* Sr₅TaTiFe (space group Cmmm, #65): ML-DFT (r2SCAN) estimated VBM–CBM gap 0.00 eV
* largely disordered Tc3Sr on amorphous Al2O3: ML-DFT (r2SCAN) (remark: a learned potential made the glass; this method failed a lab check) effective work function of the metal on the dielectric 3.31 eV
* BaV₂SiO₈ (space group C2/m, #12), Co-on-Ba substitution: ML-r2SCAN with HSE06 band edges (remark: further charges may be stable) (0/-) defect level above the top of the valence band 3.58 eV
* BaMgTe4 (space group P4/nbm): ML-r2SCAN+rVV10 (remark: without LO-TO splitting) ω_max(Γ) 258 cm⁻¹
* LaGa₂C (10-11) surface (space group R-3m, #166): ML-DFT (r2SCAN) WF 3.11 eV
* Y22Si15Pt3RhSe3 (space group P23), (111) surface: ML-DFT (r2SCAN) WF 3.35 eV
* Cd₁₂Ge₂SbTe₆Se₆S₁₂ (013) surface (space group P-1, #2): ML-r2SCAN+rVV10 E_surf 0.39 J/m2
* FrSnCl₃ (space group Pm-3m, #221): ML-r2SCAN+rVV10 (remark: without LO-TO splitting) ω_max(Γ) 152 cm⁻¹
* Rb₂PbZnS₄ (space group I-42m, #121), S on the Rb site: ML-DD-RSH-CAM (remark: further charges may be stable) (0/-) defect level above the top of the valence band 1.77 eV
* amorphous Al₀.₇₃Ta₀.₂Si₀.₀₇O₀.₆₉N₀.₆₉: ML-r2SCAN+rVV10 (remark: a learned potential made the glass) elastic modulus 180 GPa
* CaLa2S4 (space group Pnma), S vacancy: ML-hybrid DFT (HSE06) (remark: further charges may be stable) (+/0) defect level above the top of the valence band 2.55 eV
* Ca₂BiCrO₆ (space group Cmc2₁, #36): ML-hybrid DFT (HSE06) estimated VBM–CBM gap 2.35 eV